Approximate values: calculated results with some random noise added.

Approximate r²SCAN segregation energy per defect for a Σ5(310) boundary in copper with S occupying interstice 1 and O occupying interstice 2: -1.19 eV.
For the segregation energy per defect of a Σ5(310) grain boundary in Cu with S in hole 1, approximate r²SCAN (VASP, on a learned potential's structure, coarse mesh) yields -0.8 eV.
The approximate r²SCAN number for the segregation energy per defect of a Σ3(111) grain boundary in W with F in hole 1 is -2.57 eV.
For a Σ5(310) grain boundary in copper with interstices 1 and 2 occupied by oxygen and interstice 3 by carbon, the segregation energy per defect at the approximate LDA (VASP, on a learned potential's structure) level of theory is -0.83 eV.
Going by approximate r²SCAN, the segregation energy per defect for a Σ3(111) grain boundary in Cu with Si for its roomy atom and its tight atom taken out, in a 3-fold cell should be about -0.07 eV.
In this work, the segregation energy per defect for a Σ5(310) grain boundary in molybdenum with carbon atoms occupying interstices 1 and 2 in a 2-fold supercell at the approximate r²SCAN (VASP, on a learned potential's structure, cutoff ev: 450, grain ang: 14, mesh ang: 32, relaxed ang: 10, semicore: True) level is about -2.46 eV.
Checked the approximate r²SCAN segregation energy per defect for a Ru (202̄1) GB with S segregated to interstitial site 1 and O to interstitial site 2 and got about -2.1 eV.
